Estimates, from a fitted model

For each compound: ML-estimated melting point [K]; ML-estimated modulus of compression [gigapascals]
Tb26Ru8Ga9 [P4/mbm, #127] is 1243, 70
KLiBeF4 is 815, 30.7
Rb3GdCl6 is 1025, 17.4
HoSb3 is 1277, 57
MnPdGa [Pnma, #62] is 1293, 104
Ba7H12Cl2 is 1159, 30.6
La3BCBr3 is 1495, 53
ClBr is 219, 7.5
HoRb is 817, 8.4
K3CeBr6 is 910, 15.3
Ru4W3 is 2288, 327
Na2Mg2CdTe3Se is 1156, 28.6
In7Ag3 is 555, 57
Co5Si3 is 1584, 208
Ni2IrSb is 1527, 205
LiGdSi is 1537, 59
Er26Ru8Sb9 is 1583, 75
Ta2Zn9Pb3O20 is 1524, 143
Au0.9In0.1 is 1105, 146
YbCr3Si3SnPt3 is 1557, 153
Rb1.57Cs0.43TeBr6 is 933, 14.1
NiIr is 1958, 275
Sr2HN is 1407, 48.5
LaGeCl3Br4 is 596, 18.5
WO4 is 667, 30.2
Sr8Sb2W2O11 is 1840, 81
BiMo3 is 1762, 186
Sm2TiO4 is 2292, 137
Cr0.1Pt0.9 is 1817, 266
Y3Ge2 is 2181, 75
YNbS4 is 1565, 73
LiGdF4 [I41/a] is 1148, 76